Task: estimate the ML-r²SCAN result for amorphous TeTiZnO$_{x}$ (Te:Ti:Zn = 54:40:6) (remark: a learned potential made the glass).
Answer: static dielectric constant 23.5

Task: estimate the ML-r2SCAN+rVV10 result for amorphous Ge–Te–Se–S (48 at.% Ge, 15 at.% Te, 25 at.% Se and 12 at.% S) (remark: a learned potential made the glass).
Answer: mass density ρ$_{m}$ 4.74 g/cc

Task: estimate the ML-r²SCAN result for orthorhombic Zn$_{2}$ISe$_{5}$ (Pnma) (evaluated at temperature T = 300 K).
Answer: isotope-pure lattice thermal conductivity (LTC) 0.90 W/m·K

Q: What does ML-r2SCAN+rVV10 give for the (0001) surface of In2BiSe (R-3m)?
A: The γ$_{surf}$ is 0.49 J m-2.

Task: estimate the ML-r²SCAN result for a dilute Te solute in nickel (Ni).
Answer: heat of solution with respect to the pure elemental solute 0.73 eV

Task: estimate the ML-r²SCAN result for monoclinic Ag$_{2}$MgGeS$_{4}$ (C2).
Answer: average linear thermal expansion coefficient at 300 K 6.9 ×10⁻⁶ K⁻¹

Task: estimate the ML-HSE result for tetragonal La$_{5}$IrO$_{4}$ (I4/m).
Answer: estimated band gap 0.00 eV

Q: What does ML-r²SCAN give for a dilute Ge solute in Pt (Fm-3m)?
A: The heat of solution with respect to the pure elemental solute is -0.72 eV.

Q: What does ML-r²SCAN give for amorphous BiCaO$_{x}$ (Bi:Ca = 58:42) (remark: a learned potential made the glass)?
A: The static dielectric constant is 18.2.

Q: What does ML-r2SCAN+rVV10 give for bilayer GeI$_{2}$Te$_{4}$ (remark: this method failed a lab check)?
A: The W$_{sep}$ is 0.275 J m-2.

Task: estimate the ML-HSE result for monoclinic MnAlW$_{2}$O$_{8}$ (P2$_{1}$/c).
Answer: estimated band gap 1.61 eV

Q: What does ML-r²SCAN give for rhombohedral NaK3MnH6 (R-3m)?
A: The electron effective mass is 2.14 m_e.